Estimates, from a fitted model

# ML-estimated bulk modulus [GPa]; ML-estimated fusion temperature [K]; ML-estimated energy of formation [eV/atom]
GaSmP2: 87 1615 -1.1
Mn3Ge2: 90 1232 -0.19
NbZrO3: 183 2238 -3.1
Co6GeIn5: 138 1234 -0.09
CoHf2: 115 1540 -0.35
Sc4N3: 165 2494 -1.9
Mo3Sb4.1Te2.9: 97 1462 -0.20
cubic Mo0.4Fe0.6 (Im-3m, #229): 227 1702 0.00
YCu11.28Ga0.72: 125 1266 -0.11
ZnC2P2: 33.6 763 0.36
Ge4SiN4: 113 1360 -0.30
Hf(GeV)2 (P4/mbm): 150 1967 -0.55
Zn0.9216Ni0.0384Cu0.03Pb0.01CO3: 123 1140 -1.7
RuAlCuCo: 193 1436 -0.24
Zr3Ge2Te2S3: 54 1484 -1.3
CaMnF4: 78 1277 -3.6
Li3Ce2TaV2O12: 92 1638 -3.0
Cr2Ti2CO8: 135 1758 -2.6
Mn0.98Mg0.0096Cd0.0004Ca0.01CO3: 111 1309 -1.9
monoclinic Er2Ge4P6C (P21/c, #14): 63 1201 -0.48
AlMgMo: 112 1553 -0.13
cubic AgNi (Pm-3m, #221): 135 1286 0.16
N3P7: 44.4 996 -0.03
Na3Mg2FeCl10: 25.5 731 -1.9
Ge4Rh5: 175 1458 -0.53
Zn0.91Fe0.09Se: 62 1526 -0.8
Al0.2Pt0.8: 262 1728 -0.58
NdTeBr: 36.0 1430 -1.9
PbIn2Se4: 41.6 1093 -0.59
ZnMnSe: 54 1307 -0.64
SiAu2: 132 990 -0.05
NaCrSn2O6: 157 1853 -2.1